Machine-learning estimates for real and hypothetical materials:

amorphous germanium aluminum oxynitride (Ge0.58Al0.42O1.09N0.467)
functional: ML-r2SCAN
remark: a learned potential made the glass
static dielectric constant: 9.5

amorphous Zr0.45Si0.34B0.21Ox
functional: ML-r2SCAN
remark: a learned potential made the glass
static dielectric constant: 10.3

amorphous Ta44Si26La22Hf8 oxide
functional: ML-r2SCAN
remark: a learned potential made the glass
static dielectric constant: 14.8

amorphous Hf60Fe24Co16 oxynitride with 18% N
functional: ML-r2SCAN
remark: a learned potential made the glass
static dielectric constant: 19.7